BaPuBr6 (R-3) / ML-r2SCAN+U / estimated energy band gap 1.18 eV
Co6IrPt (#186) / ML-r2SCAN / unscreened plasma frequency 4.94 eV
Si2P2S6 (#14) / ML-r2SCAN+rVV10 / average lattice thermal conductivity κ_L at 300 K without isotope scattering (Boltzmann transport equation, r2SCAN) 2.74 W/(m K)
CdTe–HgxZn1−xTe (x = 0.4375) heterointerface, coherently strained to (001)-oriented GaSb / ML-HSE06 + spin-orbit coupling (remark: this method failed a lab check) / conduction-band edge of Hg0.4375Zn0.5625Te above that of CdTe -0.23 eV